Q: What does ML-r²SCAN give for crystalline WZrN2 on amorphous Al2O3 with 2 O/nm² between them (remark: a learned potential made the glass; this method failed a lab check)?
A: The effective workfunction Φ_eff is 4.61 eV.

Q: What does ML-r²SCAN give for HfV/amorphous HfO₂ (remark: a learned potential made the glass; this method failed a lab check)?
A: The effective workfunction Φ_eff is 3.55 eV.

Task: estimate the ML-r²SCAN result for crystalline HfMoC2 on amorphous Al2O3 (remark: a learned potential made the glass; this method failed a lab check).
Answer: effective workfunction Φ_eff 3.92 eV

Task: estimate the ML-r²SCAN result for Ti₃Lu/amorphous ZrO₂, interfacial oxygen 2 nm⁻² (remark: a learned potential made the glass; this method failed a lab check).
Answer: effective workfunction Φ_eff 3.53 eV

Q: What does ML-r²SCAN give for Mn3Sb on amorphous ZrO2 (remark: a learned potential made the glass; this method failed a lab check)?
A: The effective workfunction Φ_eff is 4.29 eV.

Q: What does ML-r²SCAN give for Zr₃Ta/amorphous ZrO₂ (remark: a learned potential made the glass; this method failed a lab check)?
A: The effective workfunction Φ_eff is 3.73 eV.

Q: What does ML-r²SCAN give for CaZr/amorphous ZrO₂, interfacial oxygen 2 nm⁻² (remark: a learned potential made the glass; this method failed a lab check)?
A: The effective workfunction Φ_eff is 3.54 eV.

Q: What does ML-r²SCAN give for crystalline MoVN2 on amorphous ZrO2 with 7 O/nm² between them (remark: a learned potential made the glass; this method failed a lab check)?
A: The effective workfunction Φ_eff is 5.32 eV.

Task: estimate the ML-r²SCAN result for MoLa/amorphous ZrO₂ (remark: a learned potential made the glass; this method failed a lab check).
Answer: effective workfunction Φ_eff 3.57 eV

Task: estimate the ML-r²SCAN result for RuTi/amorphous SiO₂ (remark: a learned potential made the glass; this method failed a lab check).
Answer: effective workfunction Φ_eff 3.91 eV

Task: estimate the ML-r²SCAN result for V₃Zn/amorphous SiO₂ (remark: a learned potential made the glass; this method failed a lab check).
Answer: effective workfunction Φ_eff 3.97 eV

Q: What does ML-r²SCAN give for RhRu/amorphous Al₂O₃ (remark: a learned potential made the glass; this method failed a lab check)?
A: The effective workfunction Φ_eff is 4.61 eV.